Properties predicted by machine learning for real and hypothetical materials.

At the ML-HSE06 with spin–orbit coupling level, an AlP0.5625As0.4375/Al0.5625Ga0.4375As0.6875Sb0.3125 heterostructure, strained to GaAs (110) (remark: this method failed a lab check) shows an electron barrier from the first layer into the second of 0.22 eV.

At the ML-HSE06 with spin–orbit coupling level, a cadmium selenide/In0.1875Al0.625Ga0.1875As0.4375Sb0.5625 heterostructure, strained to InAs0.375P0.625 (001) (remark: this method failed a lab check) shows an electron barrier from the first layer into the second of 1.11 eV.

At the ML-HSE06 with spin–orbit coupling level, an Al0.875In0.125N/Al0.9375In0.0625N heterostructure, strained to GaN (10−10) (remark: this method failed a lab check) shows an electron barrier from the first layer into the second of 0.31 eV.

According to ML-HSE06 with spin–orbit coupling, an In0.125Al0.8125Ga0.0625Sb/In0.125Al0.875As0.8125Sb0.1875 heterostructure, strained to AlSb (001) (remark: this method failed a lab check) has an electron barrier from the first layer into the second of -0.54 eV.

At the ML-HSE06 with spin–orbit coupling level, a Si0.53125Ge0.40625Sn0.0625/Ge0.65625Si0.34375 heterostructure, strained to Si0.25Ge0.75 (001) (remark: this method failed a lab check) shows an electron barrier from the first layer into the second of 0.10 eV.

According to ML-HSE06 with spin–orbit coupling, a Ga0.0625Al0.9375N/Al0.75In0.25N heterostructure, strained to Al0.3125Ga0.6875N (10−10) (remark: this method failed a lab check) has an electron barrier from the first layer into the second of -1.10 eV.

According to ML-HSE06 with spin–orbit coupling, In0.875Ga0.125As/GaAs0.125Sb0.875 on In0.5625Ga0.4375Sb(110) (remark: this method failed a lab check) has an electron barrier from the first layer into the second of 0.63 eV.

At the ML-HSE06 with spin–orbit coupling level, a Ga0.0625In0.9375P/Ga0.6875In0.3125As heterostructure, strained to GaAs (001) (remark: this method failed a lab check) shows an electron barrier from the first layer into the second of -0.14 eV.

At the ML-HSE06 with spin–orbit coupling level, a Sn0.03125Ge0.96875/aluminum phosphide heterostructure, strained to Si0.75Ge0.25 (001) (remark: this method failed a lab check) shows an electron barrier from the first layer into the second of -0.47 eV.

At the ML-HSE06 with spin–orbit coupling level, an Al0.375In0.625Sb/In0.5Al0.25Ga0.25Sb heterostructure, strained to InSb (110) (remark: this method failed a lab check) shows an electron barrier from the first layer into the second of -0.23 eV.

At the ML-HSE06 with spin–orbit coupling level, a Sn0.03125Ge0.96875/Si0.6875Ge0.1875Sn0.125 heterostructure, strained to Si0.25Ge0.75 (001) (remark: this method failed a lab check) shows an electron barrier from the first layer into the second of -0.26 eV.

According to ML-HSE06 with spin–orbit coupling, InAs/InAs0.8125Sb0.1875 on In0.875Al0.125As(001) (remark: this method failed a lab check) has an electron barrier from the first layer into the second of 0.04 eV.

According to ML-HSE06 with spin–orbit coupling, an aluminum arsenide/In0.125Al0.25Ga0.625P heterostructure, strained to AlP (001) (remark: this method failed a lab check) has an electron barrier from the first layer into the second of 0.33 eV.

According to ML-HSE06 with spin–orbit coupling, In0.9375Al0.0625As/AlAs on InAs(110) (remark: this method failed a lab check) has an electron barrier from the first layer into the second of 0.72 eV.

According to ML-HSE06 with spin–orbit coupling, an In0.3125Al0.5625Ga0.125N/Ga0.8125Al0.1875N heterostructure, strained to AlN (10−10) (remark: this method failed a lab check) has an electron barrier from the first layer into the second of 0.60 eV.

At the ML-HSE06 with spin–orbit coupling level, a germanium/Zn0.625Cd0.3125Mg0.0625Se heterostructure, strained to InP (001) (remark: this method failed a lab check) shows an electron barrier from the first layer into the second of 0.20 eV.